ML estimates (not simulated directly)

Formula; Method; Remark; Work of separation (WoS) [J/m²]
CdI2-type PdTe2(0001)/stannite-type Cu2CdSnTe4(101) interface; ML-r²SCAN+rVV10; this method failed a lab check; 0.49
monoclinic Ta2O5(100)/orthorhombic Sr2Ta2O7(010) interface; ML-r²SCAN+rVV10; this method failed a lab check; 0.96